Surrogate-model predictions

One Al atom in place of a host C atom as a nearest neighbour of an extra O atom between lattice sites in 4H-SiC was studied in ML-predicted HSE06, where its binding energy associated with Al_C(+1) + O_i(0) → Al_C–O_i(+1) equals 2.08 eV. The V_Hf-Cr_i pair in HfO2 (space group Pca21) was studied in ML-estimated HSE06, where its binding energy of the -3 complex equals 2.71 eV. Oxygen at a nitrogen site next to an extra, interstitial gallium atom in α-GaN was studied in ML-HSE06, where its association energy for O_N(+1) + Ga_i(+1) + e⁻ → O_N–Ga_i(+1) equals 0.4 eV. Within ML-predicted HSE06, the V_N-Li_i complex in β-Si3N4 is found to have a binding energy of the pair in charge state -2 of 2.8 eV.